Surrogate-model predictions (not calculations).

crystal; symmetry; case; theory; variation of the total magnetic moment [μ_B]
Al2AuMn; P4/mmm, tetragonal; V_{Au}^0 center, Au-rich; ML-DFT-r2SCAN; 0.06